Estimates for ideal, clean interfaces

We ran ML-estimated r²SCAN+rVV10 on Ti2AlN(10-10) on Ti(10-10) and found that its work of interfacial separation is 3.07 J/m². We ran ML-estimated r²SCAN+rVV10 on In(101) on Re(10-10) and found that its work of interfacial separation is 2.98 J/m². We ran ML-estimated r²SCAN+rVV10 on Pb(111) on Zr5Te6(10-10) and found that its work of interfacial separation is 0.82 J/m². We ran ML-estimated r²SCAN+rVV10 on MnIr(112) on V2B3(010) and found that its work of interfacial separation is 4.77 J/m². We ran ML-estimated r²SCAN+rVV10 on Mo2N(101) on cubic CdSe(100) (remark: this method failed a lab check: work of separation) and found that its work of interfacial separation is 2.1 J/m². We ran ML-estimated r²SCAN+rVV10 on Ga2Se3(010) on MgBr2(0001) and found that its work of interfacial separation is 0.15 J/m². When Fd-3m LuIr2(110) on Fm-3m Cu(110) is calculated with ML-estimated r²SCAN+rVV10, the work of interfacial separation is 4.51 J/m². When Sb(0001) on BiOCl(001) (matlockite structure) is calculated with ML-estimated r²SCAN+rVV10 (remark: this method failed a lab check: a work of adhesion's change between two substrates), the work of separation (WoS) is 0.26 J/m². We ran ML-estimated r²SCAN+rVV10 on TiGe2(010) on NaHF2(01-12) (remark: this method failed a lab check: work of separation) and found that its work of interfacial separation is 0.35 J/m². We ran ML-estimated r²SCAN+rVV10 on tetragonal MoO2(100) on ZrH2(101) and found that its work of interfacial separation is 2.18 J/m². When DyH2(111) on rhombohedral MoS2(0001) is calculated with ML-estimated r²SCAN+rVV10 (remark: this method failed a lab check: work of separation), the work of interfacial separation is 1.06 J/m². We ran ML-estimated r²SCAN+rVV10 on TaP(001) on HfSi(001) and found that its work of interfacial separation is 4.08 J/m².